Compound & Space group & Case & Theory & Remark & Result \\
\hline
Cs$_{3}$Pb$_{2}$F$_{7}$ & I4/mmm & - & ML-hybrid DFT (HSE06) & - & estimated band gap 4.15 eV \\
amorphous Se16As25S59 & - & - & ML-r²SCAN+D3 & a learned potential made the glass & formation energy 0.00 eV/atom \\
NiB/In$_{2}$AsP(001) contact & - & - & ML-r²SCAN with HSE06 band edges & this method failed a lab check & electron barrier -0.02 eV \\
Ga$_{3}$S$_{4}$ & Imm2 & - & ML-r²SCAN+rVV10 & without LO-TO splitting & highest zone-center phonon frequency 407 cm-1 \\
Hf$_{5}$Te$_{4}$(110) (I4/m) deposited on CaHCl(001) (P4/nmm), lattice match 2 & - & - & ML-r²SCAN+rVV10 with HSE06 band edges & this method failed a lab check & electron barrier 1.00 eV \\
LaVGaSi5 & P1 & (010) surface & ML-DFT (r2SCAN) & - & work function 4.09 eV \\
platinum diantimonide (PtSb$_{2}$) & Pnnm & - & ML-DFT (r2SCAN) & - & formation energy -0.51 eV/atom \\
(N$_{2}$H$_{5}$)$_{2}$(C$_{2}$N$_{8}$) & P-1 & - & ML-r²SCAN+rVV10 & - & mean electron effective mass 7.2 m_e \\